Predictions of a model fitted to DFT for possibly hypothetical materials (not first-principles results).

triclinic Au<sub>5</sub>Ga<sub>2</sub>Sb<sub>2</sub> (P-1), (01-1) surface
functional: ML-DFT (r2SCAN)
surface energy: 0.50 J/m^2

orthorhombic BaLi<sub>3</sub>F<sub>6</sub> (Cmmm), (151) surface
functional: ML-DFT (r2SCAN)
surface energy: 0.32 J/m^2

orthorhombic K<sub>6</sub>Sr<sub>3</sub>Y<sub>3</sub>Se<sub>8</sub>S<sub>4</sub> (Cmmm), (130) surface
functional: ML-DFT (r2SCAN)
surface energy: 0.36 J/m^2

monoclinic Rb<sub>2</sub>Pb<sub>2</sub>Bi<sub>3</sub> (C2/c), (100) surface
functional: ML-r2SCAN+rVV10
surface energy: 0.32 J/m^2

orthorhombic Ce<sub>3</sub>Y<sub>2</sub>In<sub>3</sub>Te<sub>12</sub> (Cmcm), (021) surface
functional: ML-r2SCAN+rVV10
surface energy: 0.52 J/m^2

monoclinic PuFeSi<sub>2</sub> (P2<sub>1</sub>/m), (001) surface
functional: ML-DFT (r2SCAN)
surface energy: 1.55 J/m^2

Sc2WC3 (Pbam), (010) surface
functional: ML-r2SCAN+rVV10
surface energy: 2.19 J/m^2

trigonal WPt<sub>2</sub>In<sub>2</sub> (P-3m1), (01-12) surface
functional: ML-r2SCAN+rVV10
surface energy: 1.52 J/m^2

Te2O5 (P21), (001) surface
functional: ML-DFT (r2SCAN)
surface energy: 0.59 J/m^2

orthorhombic LaSiH (Cmcm), (021) surface
functional: ML-DFT (r2SCAN)
surface energy: 0.94 J/m^2

NiPtPb2 (P-3m1), (11-20) surface
functional: ML-DFT (r2SCAN)
surface energy: 0.87 J/m^2

orthorhombic Al<sub>3</sub>BN<sub>4</sub> (Pmn2<sub>1</sub>), (100) surface
functional: ML-DFT (r2SCAN)
surface energy: 2.08 J/m^2